However they are worded, all statements below give machine-learned estimates of the named method's results, not calculations or measurements. Some random noise has been added.

As for an extra Pt atom between lattice sites at the boundary between Ge(001) and a film of ZrSi2 (C49) (remark: an idealized interface), the solute segregation energy (energy with the dopant at its preferred interface site less that with it in the semiconductor) with ML-predicted r2SCAN comes out at -1.9 eV.
Our ML-predicted r2SCAN estimate of the work of separation for Bi(0001)/ZrSiO4(101) (zircon structure) with 8.8 atoms of Mg per square nanometre between film and substrate (remark: not checked against measurements) is 1.2 J/m2.
The binding energy (separated minus paired, all defects neutral) obtained with ML-predicted HSE06 for an extra Al atom between lattice sites paired with interstitial Ta at nearest-neighbour distance in Si is 1.2 eV.
Applied to a defect pair in ZnS (F-43m) with a vacancy on the Zn sublattice next to one Sc atom in an interstitial position (remark: all defects neutral), ML-predicted HSE06 gives the binding energy as 7.0 eV.
Going by ML-predicted r2SCAN, the segregation energy (energy change on moving the dopant from inside the semiconductor to its most stable interface site) for an interface between CuZn and Si(111) containing an interstitial Au atom (remark: an idealized interface) should be about -2.0 eV.
As for Ca on the Ge sublattice next to a single Si vacancy in SiGe (F-43m), the association energy (energy released on pairing, with all species neutral) with ML-predicted HSE06 comes out at about 3.4 eV.
With ML-predicted r2SCAN, the segregation energy for an interstitial Cr atom at the interface of Tl on Ge(001) (remark: an idealized interface) is -1.1 eV.
What does ML-predicted HSE06 give for the binding energy of Ta occupying one Si site and Mg occupying one Ge site side by side in SiGe (F-43m) (remark: all defects neutral)? 2.65 eV.
ML-predicted HSE06 interstitial detachment energy (cost of moving the added interstitial far from the cluster, all species neutral) for a complex of one vacancy and two Si on adjoining lattice sites in Ge with a single Ni interstitial attached: about 3.8 eV.
The predicted interstitial detachment energy (cost of moving the added interstitial far from the cluster, all species neutral) for a dopant-vacancy complex of composition Sb4V in silicon with a single F interstitial attached, using ML-predicted HSE06, is 0.45 eV.
With the ML-predicted r2SCAN+rVV10 functional, the relaxed separation work for the Bi(0001)/V-ended VB2(0001) (aluminium diboride structure) boundary decorated with Mn impurities at 5.7e14 cm⁻² (remark: this method has passed no lab check, and failed one on pairs that react) works out to about 2.2 J/m2.
Turning to In occupying one Si site at the junction of TiAl and Si(110) (remark: an idealized interface), the ML-predicted r2SCAN interfacial dopant segregation energy amounts to about -1.0 eV.
ML-predicted HSE06 interstitial binding energy (relative to the existing neutral cluster and a distant neutral interstitial, positive if bound) for interstitial Cl attached to the vacancy-dopant cluster In4V in silicon: 4.0 eV.
